Estimated by a model fitted to DFT

orthorhombic zirconium digermanide (010) on top of kesterite CZTS (001) was studied in surrogate r2SCAN+rVV10 (remark: this method failed a lab check: work of separation), where its separation work equals 2.14 J m-2.